Nb2V4As3S6 (R-3m) by ML-r2SCAN+rVV10 → isochoric specific heat at 298 K 0.409 J/(g K)
Ba3YScSe6 (R-3c) by ML-r2SCAN+rVV10 → isochoric specific heat at 298 K 0.258 J/(g K)
Ca5Pt2Se12 (C2/m) by ML-r2SCAN → isochoric specific heat at 298 K 0.296 J/(g K)
RaBiPtO6 (P312) by ML-r2SCAN → isochoric specific heat at 298 K 0.250 J/(g K)
Ca2Ga6CuOs3W6 (Cm) by ML-r2SCAN → isochoric specific heat at 298 K 0.189 J/(g K)
Na2AgTaS4 (Fddd) by ML-r2SCAN+rVV10 → isochoric specific heat at 298 K 0.399 J/(g K)
Zr2PdSe6 (C2/m) by ML-r2SCAN+rVV10 → isochoric specific heat at 298 K 0.277 J/(g K)
LiAs2F7 (Pnma) by ML-r2SCAN+rVV10 → isochoric specific heat at 298 K 0.700 J/(g K)
Ag3NbTe2Se2 (Cmm2) by ML-r2SCAN+rVV10 → isochoric specific heat at 298 K 0.231 J/(g K)
Tl2InBSe4 (Pna2_1) by ML-r2SCAN → isochoric specific heat at 298 K 0.214 J/(g K)
Cd3O2F4 (P2_1/c) by ML-r2SCAN+U → isochoric specific heat at 298 K 0.445 J/(g K)
Na2CeSi2O7 (P-1) by ML-r2SCAN → isochoric specific heat at 298 K 0.613 J/(g K)
Sr3Sc(BO3)3 (R-3) by ML-r2SCAN → isochoric specific heat at 298 K 0.554 J/(g K)
K2Gd2HfF12 (P-1) by ML-r2SCAN → isochoric specific heat at 298 K 0.465 J/(g K)
Br2FeCuAs2O2 (P-4m2) by ML-r2SCAN → isochoric specific heat at 298 K 0.392 J/(g K)
TiSeO4 (Cmcm) by ML-r2SCAN+U → isochoric specific heat at 298 K 0.580 J/(g K)
Rb15Gd7Y7AsS34 (P-1) by ML-r2SCAN → isochoric specific heat at 298 K 0.358 J/(g K)
Cs2PtSe2 (Immm) by ML-r2SCAN+rVV10 → isochoric specific heat at 298 K 0.194 J/(g K)
ScIn2Se4 (Imma) by ML-r2SCAN → isochoric specific heat at 298 K 0.285 J/(g K)
Cs3RbNbPdF12 (C2/m) by ML-r2SCAN → isochoric specific heat at 298 K 0.430 J/(g K)
Mg4B2S6O25 (P-3) by ML-r2SCAN → isochoric specific heat at 298 K 0.778 J/(g K)
Ba5O(SiO4)3 (P63/m) by ML-r2SCAN → isochoric specific heat at 298 K 0.406 J/(g K)
Ba3In2MoO9 (P6_3/mmc) by ML-r2SCAN+U → isochoric specific heat at 298 K 0.351 J/(g K)
Mg12Mn4Hg2P3O27 (P-3c1) by ML-r2SCAN+U → isochoric specific heat at 298 K 0.583 J/(g K)